Values estimated by a neural network for materials that may not exist:

1. orthorhombic vanadium rhodium boride VRhB3 (space group Cmcm): ML-r²SCAN width of hyperbolic range 0.000 eV
2. orthorhombic CY3Pt2 (space group Pmc21): ML-r²SCAN width of hyperbolic range 0.000 eV
3. triclinic intermetallic HfZr8Co2 (space group P-1): ML-r²SCAN width of hyperbolic range 0.000 eV
4. tetragonal dysprosium gold sulfide DyAuS (space group P4/nmm): ML-r²SCAN width of hyperbolic range 0.069 eV